Formula	Symmetry	Method	Remark	Result
Ca1 Pd1 Sn2 Zn1	#129	ML-DFT (r2SCAN)	-	predicted band gap 0.00 eV
Al0.3125Ga0.6875As–Al0.5Ga0.5As0.75P0.25 heterointerface on AlAs0.625P0.375(001)	-	ML-HSE06 with spin–orbit coupling	this method failed a lab check	electron barrier from the first layer into the second -0.07 eV